Properties predicted by machine learning.

Mo(110) deposited on LiTaO3(11−20) | ML-r²SCAN+rVV10 with HSE06 band edges | Schottky barrier Φ_n: 1.18 eV
Mn6RuSn (Fm-3m), (110) surface | ML-r2SCAN meta-GGA | vacuum work function: 4.00 eV
Na3Ca4CdOCl11 (Pm) | ML-r2SCAN meta-GGA | ε_elec from r2SCAN: 2.69
interface of Al0.625Ga0.375Sb with Zn0.9375Cd0.0625Te, pseudomorphic on ZnTe(001) | ML-HSE06 + SOC (remark: this method failed a lab check) | CBO (Zn0.9375Cd0.0625Te relative to Al0.625Ga0.375Sb): 0.08 eV
MgAl2Se4 (Fd-3m) | ML-r2SCAN meta-GGA | elastic shear modulus: 28.9 GPa
interface of Si0.53125Ge0.46875 with Si0.28125Ge0.71875, pseudomorphic on Zn0.875Cd0.125S(001) | ML-HSE06 + SOC (remark: this method failed a lab check) | VBO (Si0.53125Ge0.46875 relative to Si0.28125Ge0.71875): -0.29 eV
FrCs3H4 (I4/mmm) | ML-r²SCAN+rVV10 | hole mass: 0.63 m_e
Ir(001) deposited on TiSi-terminated Ti5Si3(10−11) | ML-r²SCAN+rVV10 (remark: this method failed a lab check) | W_sep: 5.51 J m-2